{"formula": "tetragonal ErFe2Ge2C(1 0 2) surface", "sg": "P4/mmm, tetragonal", "xc": "ML-RPBE", "adsorption energy of atomic nitrogen at the GGA-RPBE level [eV]": -0.3}